Machine-learning estimates, not calculations

Q: What does estimated HSE06 give for the 1NN complex of an interstitial F atom with the As_O substitutional defect in α-quartz SiO2 (P3221) (remark: shallow levels aren't counted)?
A: The position of the +4/+3 level above the VBM is 0.16 eV.

Task: estimate the ML-HSE06 result for the nearest-neighbour configuration of an extra N atom between lattice sites and a single Sn atom replacing Hf in monoclinic HfO2 (P21/c).
Answer: binding energy of the pair in charge state -5 -0.76 eV

Task: estimate the ML-HSE06 result for a vacant Zn site as a nearest neighbour of Fe at a site normally held by Zn in zinc-blende ZnSe (remark: shallow levels aren't counted).
Answer: ε(-1/-2) − E_V 1.02 eV

Q: What does ML-HSE06 give for a chlorine atom occupying a carbon site next to lutetium on the silicon site in 3C-SiC?
A: The binding energy (positive if they attract) (Cl_C(+3) + Lu_Si(-1) → Cl_C–Lu_Si(+2)) is 2.31 eV.